Output of a DFT surrogate for possibly hypothetical materials (not calculations)

Au2 Ge1 Mg1 Te4(010) (I222, orthorhombic) by ML-r2SCAN meta-GGA => VBM depth below vacuum 5.49 eV
Cu3 Li3 S8(001) (Amm2, orthorhombic) by an ML model of the study of adsorption in HSE06 (starting from r²SCAN's structures) => H2O adsorption energy (HSE06) -0.36 eV
HfO2-Y2O3-Al2O3-SiO2 glass (molar ratio 71.5:15.8:5.5:7.3) by ML-r2SCAN meta-GGA (remark: a learned potential made the glass) => static dielectric constant 17.3
YbZr6Se8 (R-3), (10-11) surface by ML-r2SCAN meta-GGA => surface energy 0.73 J/m²
TiMnSiNiO8 (P21/c), at 300 K by ML-r²SCAN+U => isotopically pure κph 14.0 W/(m·K)
CsNaTe (P4/nmm), Cs vacancy by ML-r²SCAN+rVV10 with HSE06 band edges (remark: further charges may be stable) => acceptor level (0/-) above Ev 0.55 eV
Mo1 P1 Zr1 (P-62m, hexagonal) by ML-r2SCAN meta-GGA => orientation-averaged linear expansion coefficient α(300 K) 6.7 ppm/°C
Ge4 Ta1 Zr5 (P4/m, tetragonal) by ML-r2SCAN meta-GGA => unscreened plasma frequency 3.17 eV